Task: estimate the ML-r2SCAN+rVV10 with HSE06 band edges result for the GaAs (111)B/Li3P (0001) heterojunction.
Answer: ΔEv (GaAs relative to Li3P) 0.45 eV

Task: estimate the ML-r2SCAN with hybrid band edges result for a Ge channel with an amorphous Sc2Ti2O7 dielectric (remark: a learned potential made the glass; this method failed a lab check).
Answer: electron tunneling barrier 1.63 eV

Task: estimate the ML-r2SCAN result for Li3K5I8 (R-3m, rhombohedral).
Answer: effective mass of a hole (m*h) 2.04 mₑ

Q: What does ML-r2SCAN+rVV10 give for Hf0.46Zr0.44Te0.1O2 glass (remark: a learned potential made the glass)?
A: The tensile modulus is 128 GPa.

Task: estimate the ML-r2SCAN+rVV10 result for the (001) surface of SnY5S5 (C2/m, monoclinic).
Answer: surface formation energy 0.88 J/m²

Task: estimate the ML-r2SCAN result for amorphous Hf38Nb36La13Co13 oxide (remark: a learned potential made the glass).
Answer: zero-frequency dielectric constant 20.5

Task: estimate the ML-r2SCAN result for the (10-14) surface of Co4AlW2Sc (P63/mmc, hexagonal).
Answer: vacuum work function 4.14 eV

Q: What does ML-r2SCAN give for HfLiRbF6 (P-31c, trigonal)?
A: The total (electronic + ionic) dielectric constant is 6.08.

Task: estimate the ML-r2SCAN+D3 result for Ge0.15Si0.18Te0.43S0.24 glass (remark: a learned potential made the glass).
Answer: formation energy E_f -0.18 eV atom⁻¹

Task: estimate the ML-HSE06 result for Mn2MgSi4O12 (P-1, triclinic).
Answer: estimated bandgap 3.46 eV

Q: What does ML-r2SCAN+rVV10 with HSE06 band edges give for Cu (100) on a Ba2PCl (10-14) substrate (remark: this method failed a lab check)?
A: The electron injection barrier is 0.34 eV.

Q: What does ML-r2SCANh give for Pt36SnNa2Se36S2 (C2, monoclinic)?
A: The estimated bandgap is 0.90 eV.